# Machine-learning estimates for known or invented materials (not calculations)

Sc$_4$CoNi$_3$ (P4/mmm, tetragonal) / ML-r2SCAN / ΔH$_f$ -0.42 eV per atom
Pd3Pb on GaN(0001) / ML-r²SCAN with HSE06 band edges (remark: this method failed a lab check) / Schottky barrier height for electrons 1.10 eV
Y$_5$Te$_7$ (C2/m, monoclinic) / ML-r²SCAN+D4, from the Fermi surface / average Drude plasma frequency 1.86 eV
RbKHf$_4$Sb$_4$ON (P4/mmm, tetragonal), neutral Sb monovacancy (V$_{\mathrm{Sb}}$), Sb-rich / ML-r2SCAN / energy of formation 2.32 eV